Machine-learning estimates, not calculations

Mg on Mo's site next to Te on S's site in 2H-MoS2 (space group P63/mmc) was studied in ML-HSE06, where its binding energy (energy released on pairing) for (Mg_Mo-Te_S)⁰ from Mg_Mo⁰ + Te_S⁰ equals 0.87 eV. The niobium-aluminum pair (Nb_Ga–Al_Ga) in monoclinic Ga2O3 was studied in estimated HSE06, where its binding energy (energy released on pairing) for neutral defects equals 0.01 eV. Within ML-estimated HSE06, Y on Al's site next to interstitial vanadium (V, which isn't a vacancy) in α-Al2O3 (space group R-3c) (remark: shallow levels aren't counted) is found to have a trap level E_t − E_v (3+/2+) of 2.27 eV. Ba migration by the interstitial mechanism in ZnO (space group P63mc) (wurtzite, charge +2) was studied in ML-predicted r²SCAN, where its migration barrier equals 0.67 eV.